Machine-learning estimates, not calculations

{"formula": "monoclinic HfO2", "sg": "P21/c", "case": "C on O's site next to interstitial Fe", "xc": "ML-hybrid DFT (HSE06)", "association energy (> 0 is attractive) for (C_O-Fe_i)^{2-} formed from C_O^{2-} + Fe_i^{0} [eV]": 0.65}